Machine-learned estimates follow: all values approximate what the named method would give, and none is a calculation or measurement. Some random noise has been added.

[ML-estimated HSE06] The defect-defect binding energy for Al at an interstitial site as a nearest neighbour of the Hf_Ti substitutional defect in anatase TiO2 (remark: all defects neutral) is 0.9 eV.
Next is the Ce(111)/rock salt-type ZrC(001) interface with Si at a coverage of 1.08 ML (remark: this method has passed no lab check, and failed one on pairs that react), where ML-estimated r2SCAN+rVV10 puts the work of separation (relaxed, with the impurity staying on whichever surface gives the lower energy) at 2.3 J/m2.
In this work, the segregation energy (minimum dopant energy over interface sites minus its energy within the semiconductor) for an interstitial Ti atom at the junction of ErSb and Si(110) (remark: an idealized interface) at the ML-estimated r2SCAN level is -1.7 eV.
At the ML-estimated HSE06 level, the cumulative binding energy for a dopant-vacancy complex of composition SnMg3V in silicon (remark: all defects neutral) is 6.30 eV.
Our ML-estimated HSE06 estimate of the neutral-state binding energy for zinc-blende BAs containing N on the As sublattice and interstitial Ti as nearest neighbours is 2.3 eV.
As for a layer of Cd(0001) on a substrate of Al-ended 211 MAX-type Ti2AlN(0001) with S at a dose of 7.5e14 cm^-2 sandwiched between them (remark: not checked against measurements), the relaxed work of separation with ML-estimated r2SCAN comes out at about 0.3 J/m².
The impurity-modified work of separation for Ir(111) bonded to TiN(110) (rock salt structure) with 7.9 atoms/nm² of F in between (remark: this method has passed no lab check, and failed one on pairs that react), according to ML-estimated r2SCAN+rVV10, is 0.28 J/m².
Property: interfacial work of separation; system: the Be(0001)/rhombohedral MoB2-type MoB2(10-14) boundary decorated with Ti at a dose of 2.9e14 cm^-2 (remark: not checked against measurements); ML-estimated r2SCAN value: 1.78 J/m2.
We report the ML-estimated HSE06 binding energy for wurtzite AlN containing a single vanadium interstitial and an extra W atom between lattice sites as nearest neighbours (remark: all defects neutral) as 2.4 eV.
Going by ML-estimated r2SCAN, the minimum segregation energy (interface minus semiconductor interior, at the most favourable site) for the S_i defect at the interface of TiPdGe (relaxed from COD 8102974) on SiGe(001) (remark: an idealized interface) should be -3.13 eV.
The best-site segregation energy (interface minus semiconductor interior) obtained with ML-estimated r2SCAN for a single S interstitial in the interfacial region of amorphous Zr0.6Tm0.4O1.54N0.17/Si(001) (remark: an idealized interface; a learned potential made the glass) is -1.6 eV.
